Crystal, Functional, Remark, Result
PbZr0.5Hf0.5O3/SrZr0.5Sn0.5O3 on SrSnO3(001), an ML model of a dielectric-dependent hybrid + spin-orbit coupling, this method failed a lab check, CBO (SrZr0.5Sn0.5O3 relative to PbZr0.5Hf0.5O3) 2.0 eV
"β-AlGaO3–β-In0.5Al0.5GaO3 heterointerface, strained to β-Al0.25Ga1.75O3 (010)", an ML model of a dielectric-dependent hybrid + spin-orbit coupling, this method failed a lab check, CBO (β-Al0.5In0.5GaO3 relative to β-AlGaO3) -1.3 eV
PbTiO3/LaAlO3 on Sr0.5Pb0.5Hf0.5Ti0.5O3(001), an ML model of a dielectric-dependent hybrid + spin-orbit coupling, this method failed a lab check, CBO (LaAlO3 relative to PbTiO3) 1.9 eV
"KNbO3–PbTiO3 heterointerface, strained to KTaO3 (001)", an ML model of a dielectric-dependent hybrid + spin-orbit coupling, this method failed a lab check, CBO (PbTiO3 relative to KNbO3) 0.5 eV
SrHf0.5Ti0.5O3/SrTiO3 on PrScO3(001), an ML model of a dielectric-dependent hybrid + spin-orbit coupling, this method failed a lab check, CBO (SrTiO3 relative to SrHf0.5Ti0.5O3) -0.8 eV
LaScO3/Sr0.5Ca0.5Zr0.5Hf0.5O3 on BaSn0.5Ti0.5O3(001), an ML model of a dielectric-dependent hybrid + spin-orbit coupling, this method failed a lab check, CBO (Sr0.5Ca0.5Zr0.5Hf0.5O3 relative to LaScO3) -0.5 eV
"La0.5Bi0.5Ga0.25Sc0.75O3–BaTi0.75Zr0.25O3 heterointerface, strained to La0.5Bi0.5Al0.5Sc0.5O3 (001)", an ML model of a dielectric-dependent hybrid + spin-orbit coupling, this method failed a lab check, CBO (BaZr0.25Ti0.75O3 relative to La0.5Bi0.5Ga0.25Sc0.75O3) -1.4 eV
"β-Ga1.5In0.5O3–β-AlGaO3 heterointerface, strained to β-Al0.25In0.25Ga1.5O3 (001)", an ML model of a dielectric-dependent hybrid + spin-orbit coupling, this method failed a lab check, CBO (β-AlGaO3 relative to β-In0.5Ga1.5O3) 1.1 eV
"BaTiO3–PbGe0.5Ti0.5O3 heterointerface, strained to KNbO3 (001)", an ML model of a dielectric-dependent hybrid + spin-orbit coupling, this method failed a lab check, CBO (PbTi0.5Ge0.5O3 relative to BaTiO3) 0.7 eV
"LaGaO3–Ca0.5Pb0.5Hf0.25Ge0.75O3 heterointerface, strained to GdScO3 (001)", an ML model of a dielectric-dependent hybrid + spin-orbit coupling, this method failed a lab check, CBO (Ca0.5Pb0.5Hf0.25Ge0.75O3 relative to LaGaO3) -1.1 eV
SrZrO3/K0.5Na0.5SbO3 on Ba0.5Ca0.5Hf0.25Sn0.75O3(001), an ML model of a dielectric-dependent hybrid + spin-orbit coupling, this method failed a lab check, CBO (K0.5Na0.5SbO3 relative to SrZrO3) -3.9 eV
"β-Ga0.5Al1.5O3–β-AlGaO3 heterointerface, strained to β-Al0.75In0.25GaO3 (010)", an ML model of a dielectric-dependent hybrid + spin-orbit coupling, this method failed a lab check, CBO (β-AlGaO3 relative to β-Al1.5Ga0.5O3) -0.4 eV
PbZr0.75Ge0.25O3/KTa0.25Nb0.75O3 on SrHfO3(001), an ML model of a dielectric-dependent hybrid + spin-orbit coupling, this method failed a lab check, CBO (KTa0.25Nb0.75O3 relative to PbZr0.75Ge0.25O3) -1.1 eV
"Ag0.5K0.5TaO3–Ca0.5Ba0.5TiO3 heterointerface, strained to Ca0.5Pb0.5HfO3 (001)", an ML model of a dielectric-dependent hybrid + spin-orbit coupling, this method failed a lab check, CBO (Ba0.5Ca0.5TiO3 relative to K0.5Ag0.5TaO3) -0.2 eV
"β-Al0.25In0.25Ga1.5O3–β-Ga1.75In0.25O3 heterointerface, strained to β-AlIn0.25Ga0.75O3 (001)", an ML model of a dielectric-dependent hybrid + spin-orbit coupling, this method failed a lab check, CBO (β-In0.25Ga1.75O3 relative to β-Al0.25In0.25Ga1.5O3) -0.2 eV
"β-Al1.25In0.25Ga0.5O3–β-Al0.75In0.5Ga0.75O3 heterointerface, strained to β-Al1.5In0.5O3 (001)", an ML model of a dielectric-dependent hybrid + spin-orbit coupling, this method failed a lab check, CBO (β-Al0.75In0.5Ga0.75O3 relative to β-Al1.25In0.25Ga0.5O3) -0.6 eV
"β-Ga0.75Al1.25O3–β-Ga1.5Al0.5O3 heterointerface, strained to β-Al0.25Ga1.75O3 (−201)", an ML model of a dielectric-dependent hybrid + spin-orbit coupling, this method failed a lab check, CBO (β-Al0.5Ga1.5O3 relative to β-Al1.25Ga0.75O3) -0.7 eV
"AgSbO3–NaSb0.75Ta0.25O3 heterointerface, strained to SrTiO3 (001)", an ML model of a dielectric-dependent hybrid + spin-orbit coupling, this method failed a lab check, CBO (NaTa0.25Sb0.75O3 relative to AgSbO3) 2.1 eV
"Bi0.5Y0.5LuO3–Sr0.5Ba0.5HfO3 heterointerface, strained to KTaO3 (001)", an ML model of a dielectric-dependent hybrid + spin-orbit coupling, this method failed a lab check, CBO (Ba0.5Sr0.5HfO3 relative to Y0.5Bi0.5LuO3) 0.2 eV
"β-In0.25Al0.75GaO3–β-Al0.5In0.25Ga1.25O3 heterointerface, strained to β-Ga2O3 (001)", an ML model of a dielectric-dependent hybrid + spin-orbit coupling, this method failed a lab check, CBO (β-Al0.5In0.25Ga1.25O3 relative to β-Al0.75In0.25GaO3) -0.2 eV
"PbGe0.75Hf0.25O3–PbTiO3 heterointerface, strained to Ba0.5Sr0.5TiO3 (001)", an ML model of a dielectric-dependent hybrid + spin-orbit coupling, this method failed a lab check, CBO (PbTiO3 relative to PbHf0.25Ge0.75O3) -0.3 eV
BaZr0.5Ti0.5O3/NaSbO3 on SrTiO3(001), an ML model of a dielectric-dependent hybrid + spin-orbit coupling, this method failed a lab check, CBO (NaSbO3 relative to BaZr0.5Ti0.5O3) -1.7 eV
"SrGeO3–KNb0.25Ta0.75O3 heterointerface, strained to SrTiO3 (001)", an ML model of a dielectric-dependent hybrid + spin-orbit coupling, this method failed a lab check, CBO (KTa0.75Nb0.25O3 relative to SrGeO3) 1.0 eV
"β-Al0.5In0.25Ga1.25O3–β-AlGa0.75In0.25O3 heterointerface, strained to β-Ga2O3 (010)", an ML model of a dielectric-dependent hybrid + spin-orbit coupling, this method failed a lab check, CBO (β-AlIn0.25Ga0.75O3 relative to β-Al0.5In0.25Ga1.25O3) 0.4 eV
"β-Ga0.5Al1.5O3–β-Ga2O3 heterointerface, strained to β-AlIn0.25Ga0.75O3 (−201)", an ML model of a dielectric-dependent hybrid + spin-orbit coupling, this method failed a lab check, CBO (β-Ga2O3 relative to β-Al1.5Ga0.5O3) -1.2 eV
Ba0.5Ca0.5Zr0.5Hf0.5O3/PbZrO3 on BiSc0.75Lu0.25O3(001), an ML model of a dielectric-dependent hybrid + spin-orbit coupling, this method failed a lab check, CBO (PbZrO3 relative to Ba0.5Ca0.5Zr0.5Hf0.5O3) -1.2 eV
β-Al0.25In0.5Ga1.25O3/β-AlGaO3 on β-Ga2O3(−201), an ML model of a dielectric-dependent hybrid + spin-orbit coupling, this method failed a lab check, CBO (β-AlGaO3 relative to β-Al0.25In0.5Ga1.25O3) 0.9 eV
"PbTi0.25Hf0.75O3–Pb0.5Sr0.5SnO3 heterointerface, strained to BaTi0.25Ge0.75O3 (001)", an ML model of a dielectric-dependent hybrid + spin-orbit coupling, this method failed a lab check, CBO (Sr0.5Pb0.5SnO3 relative to PbHf0.75Ti0.25O3) -0.1 eV
"AgTaO3–Pb0.5Ba0.5SnO3 heterointerface, strained to LaInO3 (001)", an ML model of a dielectric-dependent hybrid + spin-orbit coupling, this method failed a lab check, CBO (Ba0.5Pb0.5SnO3 relative to AgTaO3) -0.7 eV
"Ba0.5Pb0.5Hf0.25Sn0.75O3–Sr0.5Pb0.5Sn0.75Ti0.25O3 heterointerface, strained to La0.5Bi0.5In0.5Lu0.5O3 (001)", an ML model of a dielectric-dependent hybrid + spin-orbit coupling, this method failed a lab check, CBO (Sr0.5Pb0.5Sn0.75Ti0.25O3 relative to Ba0.5Pb0.5Hf0.25Sn0.75O3) 0.1 eV
β-Al0.25In0.25Ga1.5O3/β-AlGaO3 on β-AlGaO3(010), an ML model of a dielectric-dependent hybrid + spin-orbit coupling, this method failed a lab check, CBO (β-AlGaO3 relative to β-Al0.25In0.25Ga1.5O3) 1.2 eV
"β-In0.5Al0.5GaO3–β-Al0.25In0.5Ga1.25O3 heterointerface, strained to β-Al0.5Ga1.5O3 (001)", an ML model of a dielectric-dependent hybrid + spin-orbit coupling, this method failed a lab check, CBO (β-Al0.25In0.5Ga1.25O3 relative to β-Al0.5In0.5GaO3) -0.2 eV